At the ML-DD-RSH-CAM level, a manganese atom occupying a calcium lattice site (MnCa) in As₂CaZn₂ (space group P3̄m1) (remark: further charges may be stable) shows a (0/-) CTL above the VBM of 1.02 eV.

According to ML-r2SCAN meta-GGA, Au₂₁Ni₅Sr₃Zn₁₀ (space group Cmmm) has an estimated energy gap of 0.00 eV.

According to ML-r2SCAN+rVV10, F₁₂InK₃Zn₄ (space group Pmc2₁) has a bulk modulus B of 81 GPa.

At the ML-r2SCAN meta-GGA level, a (101̄) slab of Ge₄PdRh₃ (space group Pm) shows a work function Φ of 4.62 eV.

At the ML-r2SCAN+U level, a neutral F vacancy in BaPtF6 (space group R-3) (F-rich) shows an energy of formation of 3.54 eV.

At the ML-r2SCAN meta-GGA level, amorphous SiO2/HfO2 with an oxide layer of 50% Ce and 50% Nb (remark: a learned potential made the glass; this method failed a lab check; the HfO2 is largely crystalline) shows a threshold voltage shift of -0.437 V.

At the ML-r2SCAN meta-GGA level, CuO₈RaSe₂ (space group P2₁/c) shows a hole eff. mass of 15.1 m0.

At the ML-r2SCAN+U level, Mn₄NiO₅ (space group I4/m) (remark: without LO-TO splitting) shows a highest Γ-point phonon frequency of 473 cm-1.

At the ML model of a learned potential level, amorphous Si74Al19La7 oxynitride with 11% N shows a ρ of 2.73 g/cm3.

According to ML-r2SCAN meta-GGA, Ga₂In₃N₂₀Sc₅Zn₅Zr₅ (space group P1̄) has a modulus of rigidity (G) of 101 GPa.

According to ML-r2SCAN with HSE06 band edges, the CdS(0001̄)–TiH₂ interface (remark: this method failed a lab check) has an n-type Schottky barrier height of 0.28 eV.

According to ML-r2SCAN meta-GGA, BaCa₂In₃O₃ (space group I4/mmm) has an estimated energy gap of 0.00 eV.

At the ML-r2SCAN+rVV10 level, a (101̄0) slab of AsF₅ (space group P6₃/mmc) shows a valence band maximum below the vacuum level of 10.27 eV.

At the ML-r2SCAN+rVV10 with HSE06 band edges level, Pb(001) in contact with A-type sesquioxide-structured La₂O₃(0001) shows an n-type Schottky barrier height of 2.27 eV.

According to an ML model of the study of adsorption in HSE06+D4 (starting from r2SCAN's structures), the (102) surface of Sc2RhAs (space group Pmc21) has an oxygen adsorption energy E_ads at the HSE06-D4 level of -2.58 eV.

At the ML-HSE06 + spin-orbit coupling level, the In₀.₂₅Ga₀.₇₅As₀.₂₅Sb₀.₇₅/AlGaSb (43.75% Al) interface grown on GaAs(001) (remark: this method failed a lab check) shows a CBM of the second layer relative to the first layer of 0.06 eV.

According to ML-r2SCAN+rVV10, a (101̄0) slab of Ba₃S₄Se₃V₂ (space group P6₃) (from the bulk band edges) has a valence band maximum below the vacuum level of 3.82 eV.

According to ML-r2SCAN meta-GGA, AuCu₆Mn₃Mo₄Ni₂ (space group Pmmm) has a modulus of rigidity (G) of 74 GPa.

According to ML-r2SCAN with HSE06 band edges, the AlN(0001̄)–ZrRuSi interface (remark: this method failed a lab check) has an n-type Schottky barrier height of 2.37 eV.

According to ML-r2SCAN meta-GGA, a dilute Ga solute in Rh (space group Fm3̄m) has an enthalpy of solution from the pure element of -1.23 eV.

At the ML-PBE0 level, BaZn2In2Sb2O9 (space group Fdd2) shows a static dielectric constant ε_0 of 14.0.

According to ML-r2SCAN+rVV10 with HSE06 band edges, trigonal Ti₃O(0001) on a tetragonal Si₃Ge(112) [diamond structure (110)] substrate (remark: this method failed a lab check) has an n-type Schottky barrier height of 0.34 eV.

At the ML-r2SCAN+rVV10 level, Al₂₀Ca₉O₄₅Sr₆ (space group Cmm2) shows a static dielectric constant ε_0 of 9.4.

At the ML-HSE06 + spin-orbit coupling level, the InAlAs (12.5% In)/AlAsP (18.75% P) interface grown on GaAs₀.₆₈₇₅Sb₀.₃₁₂₅(001) (remark: this method failed a lab check) shows a VBM of the first layer relative to the second layer of 0.08 eV.